Machine-learning estimates, not calculations

Within ML-estimated HSE06, the Ni(i)–Ca(Hf) center in hafnium(IV) oxide (HfO2) (No. 29) (remark: shallow levels aren't counted) is found to have a double donor level (+2/+1) above Ev of 1.16 eV.